Output of a DFT surrogate (not simulated directly)

Q: What does ML-r2SCAN+rVV10 give for Pd<sub>2</sub>Ge(10-10) (P-62m) on top of NiGe(101) (Pnma)?
A: The contact potential is -0.13 eV.

Q: What does ML-r2SCAN+rVV10 give for IrO<sub>2</sub>(100) (P4<sub>2</sub>/mnm) on top of HfSi(001) (Pnma)?
A: The contact potential is 2.44 eV.